According to ML-r2SCAN, NbPdZn14 (P-3m1) has a maximum plasma frequency of 4.94 eV. At the ML-r2SCAN level, orthorhombic Zr5Cu2Al4 (Pbam) shows a DOS at EF of 0.569 per eV per atom. At the ML-r2SCAN level, tetragonal Ba8Sr2EuIn4Si3W (I4/mmm) shows an elastic modulus c66 of 17.6 GPa. At the ML-r2SCAN+U level, monoclinic P2MnWO6 (P2_1/c) shows a hydrostatic bulk modulus of 87 GPa. At the ML-r2SCAN+rVV10 shifted to the HSE06 gap level, HfZrBrN2Cl (R-3m) shows a refractive index extrapolated to infinite wavelength of 2.32. At the ML-HSE06 level, rhombohedral CuY2Te4 (R-3m) shows a bandgap calculated with spin–orbit coupling (SOC) of 0.00 eV. At the ML-r2SCAN with HSE06 band edges level, interstitial H in CaSi(PO4)2 (C2/m) (in the growth that favours it most) (remark: further charges may be stable) shows a formation energy at the VBM for charge state -1 of 6.89 eV. According to ML-HSE06+SOC, the GaAs0.4375P0.5625/In0.5Ga0.5P heterojunction (substrate: Ge(110)) has an estimated bandgap of In0.5Ga0.5P of 1.96 eV.